Rough figures, taken from calculations and perturbed at random

formula; space group; system; functional; remark; result
GaSb-I; -; V_{Ga}-V_{Sb} pair; approximate DFT-HSE06; "v_Sb(-1) can rearrange into a lower defect; v_Sb can rearrange into a lower defect"; binding energy for Fermi level at the conduction band minimum (positive = bound) 1.22 eV
h-BN; P63/mmc; C on B's site next to Si on B's site; approximate DFT-HSE06; -; binding energy for neutral defects (positive = bound) 0.29 eV